Within ML-r2SCAN meta-GGA, the (10-13) surface of Ba7Mg7Al6B29C28 in P-3m1 is found to have a work function φ of 3.0 eV.
Within ML-r2SCAN meta-GGA, K2AgAs3N6O21 in P-1 is found to have a modulus of rigidity (G) of 7 GPa.
a (001)-oriented Ga3 N5 Sc2 surface in #10 was studied in ML-r2SCAN meta-GGA, where its IP equals 5.1 eV.
Nitrogen vacancy (V_{N}) diffusion in Ca1 H4 N2 in #63 (ion charge: -3, path: the easiest) was studied in ML-r²SCAN on a learned potential's paths, where its migration barrier Em equals 0.9 eV.
F6 Li2 Mg1 Zn1 in #51 was studied in ML-r2SCAN meta-GGA, where its CBM effective mass equals 0.6 mₑ.
a VPd3/silicon(111) stack was studied in ML-r2SCAN meta-GGA, where its interfacial energy γ equals -1.0 J/m².
Within ML-r²SCAN+rVV10 with HSE06 band edges, Fm-3m Mg2Sn(111) on Pm-3m BaZrO3(110) is found to have a valence-band offset (Mg2Sn minus BaZrO3) of 4.4 eV.
Within ML-r²SCAN with HSE06's shift, amorphous Y32Mn29Al25Hf14 oxide (remark: a learned potential made the glass; this method failed a lab check) is found to have a predicted Tauc gap of 4.0 eV.
Within ML-r²SCAN with hybrid band edges, the amorphous Ti0.8Ge0.2O1.54N0.17/silicon insulator-semiconductor interface (remark: a learned potential made the glass; this method failed a lab check) is found to have a conduction-band offset (Ti0.8Ge0.2O1.54N0.17 minus Si) of 0.2 eV.
Ca0.5Sr0.5SnO3/sodium tantalate, strained to LSAT (001) was studied in an ML model of a dielectric-dependent hybrid with spin–orbit coupling (remark: this method failed a lab check), where its valence-band offset (Sr0.5Ca0.5SnO3 minus NaTaO3) equals -0.2 eV.
BaSc2ZnTe5 in I4/mcm (temperature: 300) was studied in ML-r2SCAN meta-GGA, where its lattice contribution to the thermal conductivity at 300 K (directional average, single isotope per element, r2SCAN + BTE) equals 0.8 W/(m K).
Si–Y–B–O glass (18.2 at.% Si, 13.1 at.% Y, 5.1 at.% B and 63.6 at.% O) was studied in ML-r²SCAN+rVV10 (remark: a learned potential made the glass), where its density equals 3.5 g/cc.
Within ML-r²SCAN+rVV10, copper(001)/barium fluoride (110) (remark: this method failed a lab check) is found to have an ideal work of separation of 0.4 J/m².
Within ML-r²SCAN with HSE06 band edges, a fluorine-on-sulfur substitution in Ag1 Cu2 P1 S4 in #31 (in the growth that favours it most) (remark: further charges may be stable) is found to have a formation energy with the Fermi level at midgap of 1.5 eV.
Within ML-r2SCAN meta-GGA, F6 K2 Rb1 Y1 in #14 (at 300 K) is found to have a lattice thermal conductivity without isotope scattering of 0.8 W/(m K).
Within ML-HSE06 hybrid DFT, H13PbC18N9O6 in #15 is found to have an electronic contribution to the dielectric constant of 3.0.